Estimated by a model fitted to DFT

surrogate HSE06 gives a complex of Re substituting for Al and Si on the Al site in rhombohedral LaAlO3 [R-3c] a fixed-charge binding energy for Re_Al(+2) + Si_Al(+1) → Re_Al–Si_Al(+3) of -0.14 eV.